Surrogate-model predictions

We ran surrogate r2SCAN+rVV10 on P63/mcm Nb5N6(10-10) on P-6m2 WC(10-10) and found that its interfacial work of separation is 3.73 J/m².
When the Pb (111)/ThO2 (110) interface is calculated with surrogate r2SCAN+rVV10 (remark: this method failed a lab check: a work of adhesion's change between two substrates), the interfacial work of separation is 0.58 J/m².
When SrGa4 (112) (I4/mmm) deposited on YbHg (110) (Pm-3m) is calculated with surrogate r2SCAN+rVV10, the interfacial work of separation is 1.64 J/m².
When Fm-3m NaF(100) on P42/mnm ZnSb2O6(100) is calculated with surrogate r2SCAN+rVV10, the interfacial work of separation is 0.35 J/m².
We ran surrogate r2SCAN+rVV10 on Pt2Si (100) (I4/mmm) deposited on NbPd3 (001) (I4/mmm) and found that its interfacial work of separation is 4 J/m².
When the Cr (110)/MgF2 (100) interface is calculated with surrogate r2SCAN+rVV10 (remark: this method failed a lab check: a work of adhesion's change between two substrates), the interfacial work of separation is 0.59 J/m².
When Cmcm CaAg(111) on P6/mmm AlB2(0001) is calculated with surrogate r2SCAN+rVV10, the interfacial work of separation is 2.23 J/m².
We ran surrogate r2SCAN+rVV10 on AgAlS2 (110) (I-42d) deposited on RbNdSe2 (10-14) (R-3m) and found that its interfacial work of separation is 0.55 J/m².